According to ML-r²SCAN, LiMnPd₂O₆ [No. 146] (remark: without LO-TO splitting) has a highest phonon wavenumber at q = 0 (without LO–TO splitting) of 621 cm-1. According to ML-r2SCAN+rVV10, RbScS2 [R-3m] (remark: without LO-TO splitting) has a highest phonon wavenumber at q = 0 (without LO–TO splitting) of 334 cm-1. According to ML-r²SCAN, Mo₃S₇Br₄ [No. 166] (remark: without LO-TO splitting) has a highest phonon wavenumber at q = 0 (without LO–TO splitting) of 512 cm-1. According to ML-r2SCAN+rVV10, SnHgCu₂TeSe₃ [No. 8] (remark: without LO-TO splitting) has a highest phonon wavenumber at q = 0 (without LO–TO splitting) of 221 cm-1.